ML-r2SCAN gives amorphous Al70B15Si15 (remark: a learned potential made the glass; the modulus is about 15% above a fully relaxed glass's) a Young's modulus of 96 GPa.